Surrogate-model predictions

C2/m Nb6C5(11-1) on P63/mmc Ta2GaC(0001) by surrogate r2SCAN+rVV10 → interfacial work of separation 4.3 J/m2
MnGa(001) deposited on Ni₂In₃(011̄1) by surrogate r2SCAN+rVV10 → interfacial work of separation 2.63 J/m2
YCo₅(0001) deposited on Mo(111) by surrogate r2SCAN+rVV10 → interfacial work of separation 4.61 J/m2
NbB₂(0001) deposited on Li₂Te(111) by surrogate r2SCAN+rVV10 (remark: this method failed a lab check: work of separation) → interfacial work of separation 1.11 J/m2
YRh₂(110) deposited on ZnSnSb₂(110) by surrogate r2SCAN+rVV10 (remark: this method failed a lab check: work of separation) → interfacial work of separation 2.57 J/m2
Ir₂P(100) deposited on Ho(101̄0) by surrogate r2SCAN+rVV10 → interfacial work of separation 5.06 J/m2
Ti(0001) deposited on PbS(110) by surrogate r2SCAN+rVV10 (remark: this method failed a lab check: work of separation) → interfacial work of separation 2.66 J/m2
Fm-3m LaSe(100) on I4/mcm Hf2Si(101) by surrogate r2SCAN+rVV10 → interfacial work of separation 1.81 J/m2
Fm-3m Ac(111) on Fm-3m LaMg3(111) by surrogate r2SCAN+rVV10 → interfacial work of separation 1.57 J/m2
TiPtGe(110) deposited on tetragonal ZrO₂(100) by surrogate r2SCAN+rVV10 → interfacial work of separation 1.97 J/m2
Ti₂InN(0001) deposited on Y₅Si₃(0001) by surrogate r2SCAN+rVV10 → interfacial work of separation 3.13 J/m2
Ta₂Te₃(201̄) deposited on Nb₃Ge(100) by surrogate r2SCAN+rVV10 → interfacial work of separation 1.68 J/m2
TiAl₃(112) deposited on TiRu(110) by surrogate r2SCAN+rVV10 → interfacial work of separation 4.32 J/m2
cubic NbN(100) deposited on MoB₂(011̄2) by surrogate r2SCAN+rVV10 → interfacial work of separation 2.95 J/m2
YPd₃(110) deposited on Zr₃AlN(001) by surrogate r2SCAN+rVV10 → interfacial work of separation 3.87 J/m2
CdTe(110) deposited on GaSe(0001) [P6₃/mmc] by surrogate r2SCAN+rVV10 → interfacial work of separation 0.19 J/m2